Compound	Space group	Theory	Mean sound speed [km s⁻¹]
MnTaAl2	P4/mmm	ML-r2SCAN	3.6